{"formula": "monoclinic Ag2O13Ti6", "sg": "C2/m, #12", "case": "300 K", "xc": "ML-r²SCAN", "lattice thermal conductivity κL [W/mK]": 1.80}
{"formula": "tetragonal Ca2CoF2O2", "sg": "I4/mmm, #139", "case": "300 K", "xc": "ML-r²SCAN", "lattice thermal conductivity κL [W/mK]": 5.5}
{"formula": "La2Hf2O5Se2", "sg": "I4/mmm", "case": "at 300 K", "xc": "ML-r2SCAN+rVV10", "lattice thermal conductivity κL [W/mK]": 8.3}
{"formula": "Cd2Zn2TeSe3", "sg": "C2", "case": "at 300 K", "xc": "ML-r2SCAN+rVV10", "lattice thermal conductivity κL [W/mK]": 4.9}
{"formula": "tetragonal Bi2O5S2Ti2", "sg": "I4/mmm, #139", "case": "300 K", "xc": "ML-r²SCAN", "lattice thermal conductivity κL [W/mK]": 2.84}
{"formula": "monoclinic AlB2LaO6", "sg": "C2, #5", "case": "300 K", "xc": "ML-r²SCAN", "lattice thermal conductivity κL [W/mK]": 4.1}
{"formula": "triclinic Cs2Na2O4Si", "sg": "P-1, #2", "case": "300 K", "xc": "ML-r²SCAN", "lattice thermal conductivity κL [W/mK]": 1.08}
{"formula": "rhombohedral HfNi2O6Si", "sg": "R3, #146", "case": "300 K", "xc": "ML-r2SCAN+U", "lattice thermal conductivity κL [W/mK]": 9.7}